In place of calculations or measurements, all entries below give a machine-learned model's estimate of what the named method would yield. Some random noise has been added.

Estimated binding energy (positive if they attract) (between neutral defects) for a complex of a Zn interstitial defect and a S atom occupying a Ge lattice site in zincblende Si0.5Ge0.5 (atomically ordered alloy) (ML-hybrid DFT (HSE06)): 2.29 eV.
Estimated E_bind (neutral pair from neutral constituents, positive if bound) for the Re_Si-Ba_Si associate in zinc-blende Si0.5Ge0.5 (ordered mixed crystal) (ML-hybrid DFT (HSE06)): 0.9 eV.
With ML-hybrid DFT (HSE06), the Eb (neutral pair from neutral constituents, isolated defects minus complex) for a defect pair of substitutional Zr and substitutional Zn in diamond-cubic germanium is about 0.6 eV.
Based on ML-hybrid DFT (HSE06), the overall cluster binding energy (all species neutral, positive when more stable than the fully separated parts) for the vacancy-centred MgBe3V cluster in diamond-cubic Ge (Fd-3m) is estimated at 2.7 eV.
Going by ML-hybrid DFT (HSE06), the association energy (neutral defects, positive if bound) for the Al–Co complex (AlSi–CoSi) in Si should be 0.8 eV.
Property: pair binding energy (positive means attraction) for neutral defects; system: a substitutional Mo dopant complexed with a vanadium interstitial defect in diamond cubic Si (Fd-3m); ML-hybrid DFT (HSE06) value: about 2.6 eV.
Result for interstitial Ni next to interstitial Pt in diamond-cubic Ge (Fd-3m), ML-hybrid DFT (HSE06) level, binding energy Eb (positive means attraction) for neutral defects: about 0.69 eV.
